Surrogate-model predictions (not calculations)

compound & functional & VBM of the film relative to the substrate [eV] \\
\hline
BaSnO$_3$ (100) with a Ba$_4$As$_2$O (001) overlayer & ML-r²SCAN+rVV10 with HSE06 band edges & 3.08 \\
AlN (10$\bar{1}$0) with a BaF$_2$ (111) overlayer & ML-r²SCAN+rVV10 with HSE06 band edges & -3.95 \\
PbS (111) with a MoSe$_2$ (0001) overlayer & ML-r²SCAN+rVV10 with HSE06 band edges & -1.02 \\
Fdd2 TiP2S6(110) on Pnnm OsAs2(010), fit 2 & ML-r²SCAN+rVV10 with HSE06 band edges & -0.82 \\